Predictions of a model fitted to DFT:

Within ML-r2SCAN+rVV10, Au(111)/arsenene monolayer is found to have a unrelaxed work of separation of 0.85 J/m².
Within ML-r2SCAN+rVV10, Bi(01-12)/α-In2Se3 monolayer (octahedral In down) is found to have a unrelaxed work of separation of 0.38 J/m².
Within ML-r2SCAN+rVV10, Pt(100)/PtTe2 monolayer is found to have a unrelaxed work of separation of 2.09 J/m².
Within ML-r2SCAN+rVV10, Ga(010)/MoTe2 monolayer is found to have a unrelaxed work of separation of 0.64 J/m².
Within ML-r2SCAN+rVV10, monolayer SnS on Rh(111) is found to have a unrelaxed work of separation of 2.05 J/m².
Within ML-r2SCAN+rVV10, Ir(100)/BiOCl monolayer is found to have a unrelaxed work of separation of 0.69 J/m².
Within ML-r2SCAN+rVV10, Mo(100)/h-BN monolayer is found to have a unrelaxed work of separation of 1.50 J/m².
Within ML-r2SCAN+rVV10, monolayer PdSe2 on Ir(100) is found to have a unrelaxed work of separation of 3.36 J/m².
monolayer WS2 on NbSe2 was studied in ML-r2SCAN+rVV10, where its unrelaxed work of separation equals 0.30 J/m².
monolayer MoSSe (S side down) on Y(0001) was studied in ML-r2SCAN+rVV10, where its unrelaxed work of separation equals 2.52 J/m².
Sn(101)/PtSe2 monolayer was studied in ML-r2SCAN+rVV10, where its unrelaxed work of separation equals 0.48 J/m².
CuZn(110)/GaTe monolayer was studied in ML-r2SCAN+rVV10, where its unrelaxed work of separation equals 0.44 J/m².